{"compound": "Sr4NbMoO8", "space_group": "P4/mcc", "system": "point defect v_O", "method": "ML-hybrid DFT (HSE06)", "remark": "further charges may be stable", "(+/0) charge transition level above the VBM [eV]": 1.35}
{"compound": "Ag2HgSiSe2S2", "space_group": "C2", "method": "ML-DFT (r2SCAN)", "hole eff. mass [m0]": 1.06}
{"compound": "GeSe2", "space_group": "Fdd2", "system": "Al on Ge's site", "method": "ML-hybrid DFT (HSE06)", "remark": "further charges may be stable", "(0/-) charge transition level above the VBM [eV]": 0.55}
{"compound": "Zr6PdAs2", "space_group": "P-62m", "method": "ML-DFT (r2SCAN)", "ω_p [eV]": 3.23}
{"compound": "vanadium on an aluminum nitride (0001) substrate", "method": "ML-r2SCAN with HSE06 band edges", "remark": "this method failed a lab check", "n-type Schottky barrier height [eV]": 2.77}
{"compound": "BaMg3Cd2Bi4", "space_group": "P63/m", "method": "ML-hybrid DFT (HSE06)", "predicted band gap [eV]": 0.44}
{"compound": "YGe3N5", "space_group": "P21", "method": "ML-hybrid DFT (HSE06)", "high-frequency dielectric constant": 5.07}
{"compound": "fcc gold", "system": "dilute-limit Mn incorporation", "method": "ML-DFT (r2SCAN)", "enthalpy of solution from the pure element [eV]": -0.88}
{"compound": "a-Co64Nb22Sc14", "method": "ML-DFT (r2SCAN)", "remark": "a learned potential made the glass", "ρ [g/cm^3]": 7.74}
{"compound": "hexagonal perovskite Ba5Nb4O15", "method": "ML-hybrid DFT (HSE06)", "high-frequency dielectric constant": 4.38}
{"compound": "BaCuSe2", "space_group": "P-1", "method": "ML-r2SCAN+rVV10", "formation energy per atom [eV per atom]": -1.25}
{"compound": "tin(IV) selenide (SnSe2)", "space_group": "P-3m1", "system": "point defect Se_Sn", "method": "ML-hybrid DFT (HSE06)", "remark": "further charges may be stable", "(+/0) charge transition level above the VBM [eV]": 0.18}
{"compound": "zinc (0001)/1L-SnS2", "method": "ML-r2SCAN+rVV10 with HSE06 band edges", "remark": "this method failed a lab check", "n-type Schottky barrier height [eV]": 0.16}
{"compound": "Ti17MnAl11", "space_group": "Cm", "method": "ML-DFT (r2SCAN)", "shear elastic modulus [GPa]": 68}
{"compound": "bcc tantalum metal", "system": "dilute-limit Sn incorporation", "method": "ML-DFT (r2SCAN)", "enthalpy of solution from the pure element [eV]": -0.36}
{"compound": "CuSi2O5", "space_group": "P2/m", "system": "point defect v_Cu^{0}, μ_Cu at the Cu-rich limit", "method": "ML-r2SCAN+U", "formation energy E_f [eV]": 4.16}